Crystal, Space group, Case, Method, Remark, (0/1+) level relative to the valence band maximum [eV]
o-HfO2, Pca2_1, Na_Hf, ML-PBE0, further charges may be stable, 1.14
Y2O2Te, I4/mmm, N_O, ML-r²SCAN with HSE06 band edges, further charges may be stable, 0.01
AgCuInGaTe4, I-4, As_In, ML-r²SCAN+rVV10 with HSE06 band edges, further charges may be stable, 0.28
ZnAl2O4, Pnma, Al_i, ML-r²SCAN with HSE06 band edges, further charges may be stable, 5.59
Cd5SeS4, R3m, Gd_Cd, ML-HSE06 hybrid DFT, further charges may be stable; 4f levels left out, 1.68
KLi2BO3, Pmmn, Mg_Li, ML-r²SCAN with HSE06 band edges, further charges may be stable, 5.66
ZrO2, Pca21, F on O's site, ML-r²SCAN with HSE06 band edges, further charges may be stable, 5.00
AgInSeS, Cc, interstitial H, ML-r²SCAN+rVV10 with HSE06 band edges, further charges may be stable, 1.20
Zn3BeTe4, I-42m, Ni_Zn, ML-r²SCAN+rVV10 with HSE06 band edges, further charges may be stable, 0.01
YBe3P3, R-3, Zr_Y, ML-HSE06 hybrid DFT, further charges may be stable, 0.81
ErMoO4Cl, C2/m, interstitial O, ML-r²SCAN with HSE06 band edges, further charges may be stable; 4f levels left out, 0.87
Ba2MgSi2O7, P-42_1m, V_O, ML-r²SCAN with HSE06 band edges, further charges may be stable, 2.94
MgSnN2, Pna21, V on Mg's site, ML-HSE06 hybrid DFT, further charges may be stable, 2.30
Sr3Si2As4, C2/c, S_As, ML-r²SCAN+rVV10 with HSE06 band edges, further charges may be stable, 1.47
MoSeS, P-6m2, Br_Se, ML-DD-RSH-CAM, further charges may be stable, 0.88
CaGa2As2, P2/m, Ge on As's site, ML-DD-RSH-CAM, further charges may be stable, 0.01
Pb2(BS3)Br, P321, Br vacancy, ML-DD-RSH-CAM, further charges may be stable, 2.87
RaCa3O4, Fm-3m, La on Ca's site, ML-HSE06 hybrid DFT, further charges may be stable, 4.06
In3AlO6, Ia-3, interstitial Al, ML-HSE06 hybrid DFT, further charges may be stable, 3.09
WSeS, P-3m1, H_i, ML-HSE06 hybrid DFT, further charges may be stable, 1.09
RuSbTe, P21/c, Br on Te's site, ML-r²SCAN with HSE06 band edges, further charges may be stable, 0.66
CuMg2SiSe4, C2/c, Cu_Mg, ML-DD-RSH-CAM, further charges may be stable, 0.39
InAlGeS, I2_12_12_1, Sn_In, ML-HSE06 hybrid DFT, further charges may be stable, 1.21
UCl3·7H2O, P-1, Cl on H's site, ML-DD-RSH-CAM, further charges may be stable, 2.11
Cd2CaO3, P-3m1, Cl on O's site, ML-HSE06 hybrid DFT, further charges may be stable, 2.42
Mg3ZnO4, Pm-3m, Al_Mg, ML-DD-RSH-CAM, further charges may be stable, 6.05
RuMo2Se4, P-1, H_i, ML-DD-RSH-CAM, further charges may be stable, 0.81
SrMoO4, P4/nbm, V_O, ML-r²SCAN with HSE06 band edges, further charges may be stable, 3.45
BiAlN2, Pmc2_1, V_N, ML-HSE06 hybrid DFT, further charges may be stable, 1.53
Ca3SbN, P6_3/mmc, V_N, ML-HSE06 hybrid DFT, further charges may be stable, 1.45
WO2Br2, Pmc2_1, H_i, ML-DD-RSH-CAM, further charges may be stable, 2.25